Estimates, from a fitted model

# ML-estimated bandgap [electronvolts]; ML-estimated formation enthalpy [eV/at.]; ML-estimated Debye temperature θ_D [K]; ML-estimated elastic modulus E [gigapascals]; ML-estimated melting temperature [kelvins]
PdS₁.₉Se₀.₁ 0.84 -0.26 240 60 990
Ca₂As₁.₆₅Sb₀.₃₅Se₅ 1.46 -1.0 220 44.6 1000
ZrSn₀.₅Ge₀.₅Se₃ 1.05 -1.0 200 46.2 1200
AsS0.98Se0.02 2.28 -0.17 170 18.3 590
Cu₂TeMoO₇ 2.56 -1.3 310 73 1100
Ba₁.₈Sr₄.₂Ga₂GeSe₁₁ 2.30 -1.6 220 53 1400
CsInI₃ 1.85 -1.1 100 15.9 690
Eu₂S₅Pb 1.30 -1.5 220 66 1400
Na2Mg(GeS3)2 2.98 -1.0 260 37.0 940
Al₂CoSe₄ 2.06 -0.9 250 58 1500
Gd₂TeS₆ 1.80 -1.3 240 60 1300
IrI₃ (C2/m) 1.49 -0.22 120 32.7 820
Eu3SbO3 1.00 -2.7 250 79 1700
Sr₂Sb₀.₅Bi₁.₅S₃O₂ 1.74 -1.7 220 59 1200
Cu₂.₁Zn₁.₀₄Ge₀.₅₃Sn₀.₀₄₃Si₀.₃₈₇Se₄ 1.53 -0.47 270 74 1200
CaYSi₄N₇ 4.83 -1.5 750 278 2200
Sr₁.₉₆TiCd₀.₀₄O₃F₂ (P4/nmm) 3.39 -3.6 390 108 1700
Mg₀.₂₂Mn₀.₇₈SiN₂ 3.73 -1.1 710 233 1900
CsPrMn₀.₀₅Zn₀.₉₅Te₃ 1.68 -1.3 140 29.6 1300
Ba₃GeSb₂Se₈ 1.11 -1.2 180 42.7 1200
Te₀.₉₆Pt₀.₀₄Se₂ 1.11 -0.03 160 35.4 630
Sr₀.₉₉Cu₀.₀₁O 4.64 -3.0 430 145 2600
Mn(BS₂)₂ 3.18 -0.73 400 87 1200
AgB2Br5O 3.69 -0.9 120 13.7 380
Mn2MoSeO7 (P21) 3.06 -1.8 320 62 1100
Li₃.₉₈TeFe₁.₀₂O₆ 2.55 -1.9 560 154 1300
Be₀.₅Co₀.₅CdSn₂As₄ 0.52 -0.16 250 77 900
K₂CoSi₃S₈ 2.62 -1.1 260 34.8 1100
AsGe₄ 0.56 0.01 290 88 750
Ca₁.₇₂Eu₀.₀₀₁Mg₀.₂₇₉Si₂O₆ 7.44 -3.4 610 135 1700
NbSb₀.₁₅P₀.₈₅O₅ 3.72 -2.6 480 126 1400
HgSbN₂ 1.37 0.46 210 87 860